Estimated by a model fitted to DFT

According to surrogate r2SCAN+rVV10, NbAs (101)/Ba3Nb2O8 (0001) (remark: this method failed a lab check: work of separation) has a work of separation W_sep of 0.3 J/m2.
According to surrogate r2SCAN+rVV10, CaTiO3 (010)/CaO (100) has a work of separation W_sep of 1.1 J/m2.
At the surrogate r2SCAN+rVV10 level, ScSb (100)/Bi2OS2 (001) (remark: this method failed a lab check: work of separation) shows a work of separation W_sep of 0.9 J/m2.
At the surrogate r2SCAN+rVV10 level, Fm-3m ScSe(100) on R-3m LiPb(01-12) shows a work of separation W_sep of 0.6 J/m2.